{"formula": "SrIn2AsP", "sg": "Pnma", "case": "P on In's site", "xc": "ML-hybrid DFT (HSE06)", "remark": "further charges may be stable", "(+/0) thermodynamic transition level above the valence band edge [eV]": 0.5}
{"formula": "sodium scandium titanium oxide NaScTi2O6", "sg": "R-3, #148", "case": "H interstitial defect", "xc": "ML-hybrid DFT (HSE06)", "remark": "further charges may be stable", "(+/0) thermodynamic transition level above the valence band edge [eV]": 4.1}
{"formula": "lanthanum scandium nitride La5ScN6", "sg": "C2/m, #12", "case": "Sc self-interstitial", "xc": "ML-r²SCAN with HSE06 band edges", "remark": "further charges may be stable", "(+/0) thermodynamic transition level above the valence band edge [eV]": 0.9}
{"formula": "cadmium zinc selenide CdZnSe2", "sg": "Pna21, #33", "case": "Cr substitutional on Zn", "xc": "ML-r²SCAN+rVV10 with HSE06 band edges", "remark": "further charges may be stable", "(+/0) thermodynamic transition level above the valence band edge [eV]": 0.8}
{"formula": "hafnium selenide HfSe3", "sg": "P21/m, #11", "case": "F substitutional on Se", "xc": "ML-r²SCAN+rVV10 with HSE06 band edges", "remark": "further charges may be stable", "(+/0) thermodynamic transition level above the valence band edge [eV]": 0.9}
{"formula": "strontium zirconium oxide Sr6ZrO8", "sg": "Fm-3m, #225", "case": "vanadium substitutional on Zr", "xc": "ML-r²SCAN with HSE06 band edges", "remark": "further charges may be stable", "(+/0) thermodynamic transition level above the valence band edge [eV]": 2.7}
{"formula": "copper tantalum niobium selenide Cu6TaNbSe8", "sg": "F-43m, #216", "case": "Pr substitutional on Cu", "xc": "ML-hybrid DFT (HSE06)", "remark": "further charges may be stable; 4f levels left out", "(+/0) thermodynamic transition level above the valence band edge [eV]": 1.6}
{"formula": "C10H15Cl2CrO", "sg": "P-1, #2", "case": "Y substitutional on Cr", "xc": "ML-hybrid DFT (HSE06)", "remark": "further charges may be stable", "(+/0) thermodynamic transition level above the valence band edge [eV]": 0.8}